Approximate values from a learned model.

| Compound | Space group | Method | Result |
|---|---|---|---|
| AuGaSe2 | Cc | ML-DFT-r2SCAN | minimum lattice thermal conductivity 0.37 W/(m K) |
| YRhTa | Imm2, orthorhombic | ML-DFT-r2SCAN | interband ε2 (5 eV) 10 |
| Rb2PuSe3 | C2/m | ML-r2SCAN+rVV10 | volume 33 Å³ per atom |
| Ga8Al3MgSm9 | C2/m, monoclinic | ML-DFT-r2SCAN | elastic constant (C33) 124 GPa |